According to ML-r²SCAN+rVV10 with HSE06 band edges, trigonal CaMg2N2(0001) with a hexagonal Zr5Si3(10-10) overlayer (remark: this method failed a lab check) has a ΦBn of 1.3 eV. According to ML-r²SCAN+rVV10 with HSE06 band edges, monoclinic HfO2(111) with a cubic Pd(110) overlayer (remark: this method failed a lab check) has a ΦBn of 2.4 eV. According to ML-r²SCAN+rVV10 with HSE06 band edges, rhombohedral BiFeO3(11-20) with a tetragonal WSi2(110) overlayer (remark: this method failed a lab check) has a ΦBn of 1.2 eV. According to ML-r²SCAN+rVV10 with HSE06 band edges, orthorhombic SrHfO3(001) with a hexagonal Tc(0001) overlayer (remark: this method failed a lab check) has a ΦBn of 1.7 eV. At the ML-r²SCAN+rVV10 with HSE06 band edges level, Fm-3m Al(111) on Pnma SrSnO3(010) (remark: this method failed a lab check) shows a ΦBn of 0.0 eV. At the ML-r²SCAN+rVV10 with HSE06 band edges level, monoclinic ZnSiO3(010) with a cubic Pt(111) overlayer (remark: this method failed a lab check) shows a ΦBn of 2.5 eV. According to ML-r²SCAN+rVV10 with HSE06 band edges, orthorhombic Ca2SnO4(010) with a cubic HfB12(110) overlayer (remark: this method failed a lab check) has a ΦBn of 0.8 eV. At the ML-r²SCAN+rVV10 with HSE06 band edges level, P63/mcm Y5Si3(0001) on P43212 Cu2S(100) (remark: this method failed a lab check) shows a ΦBn of 0.5 eV. According to ML-r²SCAN+rVV10 with HSE06 band edges, Al2O2Te(011) [Pnnm] with a cubic Al(111) overlayer, coincidence cell 2 (remark: this method failed a lab check) has a ΦBn of 1.0 eV. At the ML-r²SCAN+rVV10 with HSE06 band edges level, orthorhombic OsAs2(001) with a hexagonal YCu5(10-10) overlayer, coincidence cell 2 (remark: this method failed a lab check) shows a ΦBn of 0.8 eV. At the ML-r²SCAN+rVV10 with HSE06 band edges level, orthorhombic DyCl3(001) with a tetragonal In(101) overlayer (remark: this method failed a lab check; 4f levels left out) shows a ΦBn of 0.3 eV. At the ML-r²SCAN+rVV10 with HSE06 band edges level, tetragonal Zr3GeO8(001) with a hexagonal Nb3Te4(10-10) overlayer (remark: this method failed a lab check) shows a ΦBn of 1.1 eV. At the ML-r²SCAN+rVV10 with HSE06 band edges level, orthorhombic CdP2(100) with an orthorhombic NiSb2(110) overlayer (remark: this method failed a lab check) shows a ΦBn of 1.2 eV. At the ML-r²SCAN+rVV10 with HSE06 band edges level, Im-3m W(100) on F-43m ZnS(100) (remark: this method failed a lab check) shows a ΦBn of 1.6 eV. At the ML-r²SCAN+rVV10 with HSE06 band edges level, Pm-3m PaIr3(110) on I4/mmm Sr4As2O(110) (remark: this method failed a lab check) shows a ΦBn of 0.6 eV. At the ML-r²SCAN+rVV10 with HSE06 band edges level, tetragonal CaHCl(001) with a hexagonal Tc(10-11) overlayer (remark: this method failed a lab check) shows a ΦBn of 1.6 eV. At the ML-r²SCAN+rVV10 with HSE06 band edges level, rhombohedral MgCN2(01-12) with a tetragonal MoSi2(001) overlayer (remark: this method failed a lab check) shows a ΦBn of 2.1 eV. According to ML-r²SCAN+rVV10 with HSE06 band edges, Fm-3m TbTe(100) on P63mc CdS(11-20) (remark: this method failed a lab check; 4f levels left out) has a ΦBn of -0.1 eV. At the ML-r²SCAN+rVV10 with HSE06 band edges level, triclinic HfZrO4(001) [baddeleyite (001)] with a tetragonal TaNi2(001) overlayer (remark: this method failed a lab check) shows a ΦBn of 1.4 eV. According to ML-r²SCAN+rVV10 with HSE06 band edges, orthorhombic Cu2HgSiS4(010) with a cubic Al(110) overlayer (remark: this method failed a lab check) has a ΦBn of 0.3 eV. At the ML-r²SCAN+rVV10 with HSE06 band edges level, rhombohedral BaGeF6(11-20) with a cubic Rh(111) overlayer (remark: this method failed a lab check) shows a ΦBn of 2.5 eV. According to ML-r²SCAN+rVV10 with HSE06 band edges, Pm-3m TiRu(110) on Cc Ga2S3(010) (remark: this method failed a lab check) has a ΦBn of 1.1 eV. At the ML-r²SCAN+rVV10 with HSE06 band edges level, I4/mmm NbPd3(112) on Pm-3m SrTiO3(100) (remark: this method failed a lab check) shows a ΦBn of 0.3 eV. According to ML-r²SCAN+rVV10 with HSE06 band edges, cubic BaSe(100) with a cubic Ta3Al2C(100) overlayer, coincidence cell 2 (remark: this method failed a lab check) has a ΦBn of 0.4 eV. According to ML-r²SCAN+rVV10 with HSE06 band edges, cubic Li3Sb(110) with a cubic Fe(100) overlayer, coincidence cell 2 (remark: this method failed a lab check) has a ΦBn of 0.4 eV. At the ML-r²SCAN+rVV10 with HSE06 band edges level, orthorhombic ZnSiN2(100) with an orthorhombic Cu3Al(100) overlayer (remark: this method failed a lab check) shows a ΦBn of 2.5 eV. According to ML-r²SCAN+rVV10 with HSE06 band edges, Fm-3m Pt(111) on Amm2 BaTiO3(010) (remark: this method failed a lab check) has a ΦBn of 0.7 eV. At the ML-r²SCAN+rVV10 with HSE06 band edges level, tetragonal GeO2(100) with a hexagonal TaS2(0001) overlayer (remark: this method failed a lab check) shows a ΦBn of 0.6 eV. According to ML-r²SCAN+rVV10 with HSE06 band edges, I4/mmm Pt2Si(112) on Pnma SrTa2O6(100) (remark: this method failed a lab check) has a ΦBn of 0.7 eV. At the ML-r²SCAN+rVV10 with HSE06 band edges level, tetragonal Cu2CdSnTe4(001) with a hexagonal LiPd(10-10) overlayer (remark: this method failed a lab check) shows a ΦBn of 0.2 eV. At the ML-r²SCAN+rVV10 with HSE06 band edges level, rhombohedral InSe(0001) with a cubic Pb(111) overlayer (remark: this method failed a lab check) shows a ΦBn of -0.3 eV. At the ML-r²SCAN+rVV10 with HSE06 band edges level, tetragonal LuVO4(110) with an orthorhombic YGe(001) overlayer (remark: this method failed a lab check) shows a ΦBn of 0.3 eV.